Machine-learned estimates follow: all values approximate what the named method would give, and none is a calculation or measurement. Some random noise has been added.

The table lists the ML-predicted r2SCAN relaxed separation energy per unit area for a layer of Pt(001) on a substrate of zircon-type HfSiO4(100) with an amount of Cr equivalent to 1.07 ML sandwiched between them (remark: not checked against measurements) as 1.2 J/m².
With ML-predicted r2SCAN, the segregation energy (best interface site versus semiconductor bulk, negative values favour pile-up) for a substitutional In atom at the interface that Si(110) forms with Ti (remark: an idealized interface) is -1.4 eV.
Evaluating the interface segregation energy (lowest-energy interface site minus semiconductor bulk site) for a substitutional Si atom where HfRh (relaxed from COD 1522742) meets Ge(001) (remark: an idealized interface) with ML-predicted r2SCAN gives about -0.2 eV.
Using ML-predicted HSE06, we find that the binding energy (separated minus paired, all defects neutral) for a complex of one S atom in an interstitial position and a single Pd interstitial at nearest-neighbour separation in germanium is 0.77 eV.
The ML-predicted HSE06 interstitial detachment energy (cost of moving the added interstitial far from the cluster, all species neutral) for the complex formed when an extra B atom between lattice sites joins a complex of one vacancy and four Bi on adjoining lattice sites in silicon is about 2.31 eV.
The segregation energy per dopant atom obtained with ML-predicted r2SCAN for an interface between WNi4 (relaxed from COD 1523560) and Ge(111) containing an interstitial Co atom (remark: an idealized interface) is -1.94 eV.
Q: What is the ML-predicted HSE06 pairwise binding energy for the nearest-neighbour configuration of one Sc atom in an interstitial position and interstitial W in bixbyite Y2O3 (remark: all defects neutral)? A: -0.3 eV.
Using ML-predicted HSE06, we find that the pair dissociation energy (energy needed to split the neutral pair into isolated neutral defects) for silicon with an extra Hf atom between lattice sites sitting right next to Nb at an interstitial site is 1.5 eV.
System: a single As atom replacing Be in the first coordination shell of the Sb_Be substitutional defect in wurtzite BeO; functional: ML-predicted HSE06; defect-pair binding energy (all species neutral, positive for attraction): 2.1 eV.
If you need the segregation energy (minimum dopant energy over interface sites minus its energy within the semiconductor) for one Te atom in place of a host Si atom at the Ti3Au/Si(001) interface (remark: an idealized interface), ML-predicted r2SCAN gives -2.21 eV.
The ML-predicted HSE06 value of the neutral-pair binding energy (positive when the pair is more stable than its separate neutral parts) for a complex of one S atom in place of a host N atom and Na on the Al sublattice at nearest-neighbour separation in AlN (P63mc) is about 5.31 eV.
For a single S interstitial adjacent to As on the P sublattice in zinc-blende InP, the pair stabilization energy (energy saved by combining two neutral defects into a neutral complex) at the ML-predicted HSE06 level of theory is 0.35 eV.
Note that the ML-predicted r2SCAN dopant segregation energy (best interface site relative to the semiconductor interior, negative if the interface is preferred) for Sb at a site normally held by Si placed at the ZrVSi-on-Si(001) interface (remark: an idealized interface) is -0.5 eV.
As for zinc-blende InP with a single Li interstitial sitting right next to a single N atom replacing P, the defect-pair binding energy (all species neutral, positive for attraction) with ML-predicted HSE06 comes out at about 0.33 eV.
With exchange and correlation described by ML-predicted HSE06, the complex binding energy (sum of the two neutral formation energies minus that of the neutral pair) for one Al atom in an interstitial position as a nearest neighbour of the P_Ge substitutional defect in SiGe is 0.3 eV.
System: one O atom in an interstitial position in the interfacial region of TiCu2Al (relaxed from COD 1541231)/Si(111) (remark: an idealized interface); functional: ML-predicted r2SCAN; best-site segregation energy (interface minus semiconductor interior): -0.4 eV.
Estimated segregation energy per dopant atom for the Li_i defect at the YRh2/SiGe(001) interface (remark: an idealized interface) (ML-predicted r2SCAN): about -0.5 eV.
